{"compound": "orthorhombic Ca5Ga2As6 (130)", "space_group": "Pbam", "method": "ML-RPBE", "RPBE-calculated adsorption energy E_ads for CO [eV]": -0.5}
{"compound": "Bi(0001)/HfS2 monolayer", "method": "ML-r2SCAN+rVV10", "unrelaxed work of adhesion [J/m2]": 0.3}
{"compound": "hexagonal CrSO2", "space_group": "P-6m2", "system": "H_i defect", "method": "ML-r2SCAN+rVV10 with HSE06 band edges", "remark": "further charges may be stable", "(+1/0) charge transition level above the VBM [eV]": 1.0}
{"compound": "orthorhombic YGa2Ru5B2", "space_group": "Cmmm", "method": "ML-DFT (r2SCAN)", "estimated energy band gap [eV]": 0.0}